Estimated by a model fitted to DFT

## HfO2, interstitial W atoms [+1], monoclinic
ML-r2SCAN results
migration barrier: 2.97 eV

## 4H-SiC, one Zn atom in place of a host Si atom as a nearest neighbour of Cl substituting for C
ML-predicted HSE06 results
remark: shallow levels aren't counted
ε(0/-1) above the valence band maximum: 2.81 eV

## alpha-Al2O3, Cr in an interstitial position adjacent to vanadium in an interstitial position
surrogate HSE06 results
binding energy (positive if they attract) (Cr_i(-1) + vanadium_i(-1) → Cr_i–vanadium_i(-2)): 1.22 eV